* Nb5Al5Ga2Ni3 (space group Imma): ML-r2SCAN modulus of elasticity in shear 114 GPa
* NaGd2HfF11 (space group P-1): ML-r2SCAN electron effective mass m* 46 m0
* Rb3MnCr4Sb2O14 (space group P-1): ML-r2SCAN mh* 16.5 m0
* junction between Mg0.8125Cd0.1875S and Hg0.3125Zn0.6875S0.5Se0.5, coherently strained to (001)-oriented InP: ML-HSE06+SOC (remark: this method failed a lab check) electron barrier from Cd0.1875Mg0.8125S into Hg0.3125Zn0.6875S0.5Se0.5 -1.06 eV
* rhombohedral InLa3O6 (space group R3), In on the La site, optimal growth conditions for forming the defect: ML-r2SCAN with HSE06 band edges (remark: further charges may be stable) formation energy ΔEf with the Fermi level at the center of the bandgap 0.56 eV
* MoIr3 on ZnTe(001): ML-r2SCAN with HSE06 band edges (remark: this method failed a lab check) n-type Schottky barrier height 1.54 eV
* orthorhombic AlSr3As3 (space group Cmce), Si on the As site: ML-HSE06 (remark: further charges may be stable) (+1/0) thermodynamic transition level above the valence band edge 0.16 eV
* tetragonal ZnLa2O4 (space group I4/mmm): ML-GW (G0W0@HSE06) estimated energy band gap 3.29 eV